Calculated results with some random noise added

We ran approximate HSE06 on interstitial O and Ge on the Si sublattice side by side in α-quartz SiO2 and found that its binding energy associated with Ge_Si(0) + O_i(+1) → Ge_Si–O_i(+1) is 0.43 eV. When the N_O-V_O complex in o-HfO2 (Pca21) is calculated with approximate HSE06 (remark: a level of N_O–v_O may be missing), the binding energy with pair and constituents neutral is 3.24 eV. We ran approximate HSE06 on Se on Si's site next to interstitial N in Si-I and found that its fixed-charge binding energy for Se_Si(+1) + N_i(0) → Se_Si–N_i(+1) is 2.1 eV. When the Si_Ga-Zn_Ga complex in β-Ga2O3 is calculated with approximate HSE06, the binding energy associated with Si_Ga(+1) + Zn_Ga(-1) → Si_Ga–Zn_Ga(0) is 0.73 eV. When the 1NN complex of one As atom in place of a host Si atom with the B-on-Ge substitution in SiGe, ordered as zinc blende (the real alloy is random) is calculated with approximate HSE06, the binding energy (positive if they attract) (Fermi level at mid-gap) is 0.27 eV. When the Ga monovacancy next to a single Zn atom replacing Ga in zinc-blende GaAs is calculated with approximate HSE06 (remark: the host may rearrange around Zn_Ga–v_Ga(-1); Zn_Ga–v_Ga can rearrange into a lower defect; v_Ga can rearrange into a lower defect), the fixed-charge binding energy for Zn_Ga(-1) + v_Ga(0) → Zn_Ga–v_Ga(-1) is 0.38 eV. We ran approximate HSE06 on a nearest-neighbor pair of W in place of one Hf atom and N substituting for O in Hf0.5Zr0.5O2 in hafnia's polar orthorhombic form, with Hf and Zr in alternate (001) planes (remark: a level of N_O–W_Hf may be missing) and found that its charge-neutral pair binding energy is 2.32 eV. When substitutional As on the N site directly beside Zn occupying one Ga site in wurtzite GaN (P63mc) is calculated with approximate HSE06 (remark: As_N–Zn_Ga can rearrange into a lower defect), the binding energy (positive if they attract) (Fermi level at mid-gap) is -0.17 eV. When F on C's site next to vanadium (V, which isn't a vacancy) on Si's site in 4H-SiC (P63mc) is calculated with approximate HSE06, the E$_{bind}$ (> 0 is attractive) for E$_{F}$ at the CBM is 1.81 eV. We ran approximate HSE06 on the Hf_Al-Si_Al complex in 2H-AlN and found that its energy lowering upon pairing, Hf_Al(0) + Si_Al(+1) → Hf_Al–Si_Al(+1) is -0.18 eV. When substitutional Si on the Al sublattice beside F in place of one O atom in rhombohedral LaAlO3 is calculated with approximate HSE06, the binding energy (attraction positive) for F_O(+1) + Si_Al(+1) → F_O–Si_Al(+2) is -0.12 eV. We ran approximate HSE06 on a complex of a single Sn atom replacing Zn and S on the O sublattice at nearest-neighbour separation in wurtzite ZnO (P63mc) and found that its complex binding energy with E_F at the conduction band's bottom is -0.09 eV.